Rough figures, taken from calculations and perturbed at random.

What does approximate HSE06 give for the binding energy for neutral defects (positive means attraction) of a complex of a Na substitutional on Sr and a Na substitutional on Sr in tetragonal strontium titanium trioxide (I4/mcm, No. 140) (remark: sensitive to the host's soft mode; the perfect host can distort, which the reference lacks; the host may rearrange around Na_Sr–Na_Sr(0))? about 0.8 eV.
Method: approximate HSE06; property: binding energy for neutral defects (positive means attraction); structure: a complex of a Sn substitutional on In and a vacancy on the Ga sublattice in CuAu-I ordered In$_{0.5}$Ga$_{0.5}$As (atomically ordered alloy) (remark: Sn_In–v_Ga can rearrange into a lower defect; v_Ga can rearrange into a lower defect); value: about 0.92 eV.
For a complex of a Hf substitutional on In and a Ti substitutional on In in bixbyite diindium trioxide (Ia-3, No. 206), approximate HSE06 gives the binding energy for neutral defects (positive means attraction) as about 0.3 eV.
We consider a complex of an In substitutional on Ga and a Sn substitutional on Ga in monoclinic gallium sesquioxide, for which the approximate HSE06 binding energy for neutral defects (positive means attraction) is about 0.3 eV.
The entry for the Be–vacancy pair in cubic diamond (carbon) records the approximate HSE06 binding energy for neutral defects (positive means attraction) as 5.4 eV.
Approximate HSE06 | a complex of an Al substitutional on Ga and Zn on the Ga site in indium gallium zinc oxide (P2/m, No. 10, atomically ordered alloy) | binding energy for neutral defects (positive means attraction) | -0.1 eV
Turning to a complex of a substitutional As impurity and a substitutional Si impurity in diamond-cubic germanium, the approximate HSE06 binding energy for neutral defects (positive means attraction) amounts to about -0.3 eV.
Within approximate HSE06, the binding energy for neutral defects (positive means attraction) for a complex of a Zr substitutional on Y and a Zr substitutional on Y in cubic yttrium sesquioxide (Ia-3, No. 206) comes to -0.10 eV.
In approximate HSE06, the binding energy for neutral defects (positive means attraction) associated with O on N's site next to interstitial H in h-BN (P63/mmc) is 4.32 eV.
Note on a complex of a vacancy on the Zr sublattice and an interstitial H atom in zircon (ZrSiO$_4$) (remark: the host may rearrange around v_Zr–H_i(0); the host may rearrange around v_Zr(0)): binding energy for neutral defects (positive means attraction) with approximate HSE06 is 6.97 eV.
Note on a complex of a Na substitutional on Zn and an interstitial H atom in cubic zinc monosulfide: binding energy for neutral defects (positive means attraction) with approximate HSE06 is about 3.95 eV.
Applied to a complex of a Mg substitutional on Al and a N substitutional on O in alpha-aluminum(III) oxide (R-3c, No. 167), approximate HSE06 gives the binding energy for neutral defects (positive means attraction) as about 1.10 eV.
The predicted binding energy for neutral defects (positive means attraction) for a complex of a vacancy on the Zn sublattice and an interstitial H atom in indium gallium zinc oxide (P2/m, No. 10, atomically ordered alloy) (remark: the host may rearrange around v_Zn(0)), using approximate HSE06, is about 3.52 eV.
The approximate HSE06 number for the binding energy for neutral defects (positive means attraction) of a complex of an Al substitutional on Zn and a Cl substitutional on O in wurtzite zinc monoxide is about -1.22 eV.
For the binding energy for neutral defects (positive means attraction) of a complex of a La substitutional on Hf and a N substitutional on O in polar orthorhombic hafnium(IV) oxide (Pca2$_1$, No. 29), approximate HSE06 yields about 2.07 eV.
In approximate HSE06, the binding energy for neutral defects (positive means attraction) associated with a complex of an In substitutional on Sn and a vacancy on the O sublattice in rutile tin(IV) oxide is 2.62 eV.
Modelling a complex of a N substitutional on O and a Ti substitutional on Hf in ordered Hf$_{0.5}$Zr$_{0.5}$O$_2$ (Pc, No. 7, atomically ordered alloy) with approximate HSE06, one finds that the binding energy for neutral defects (positive means attraction) is about 0.56 eV.
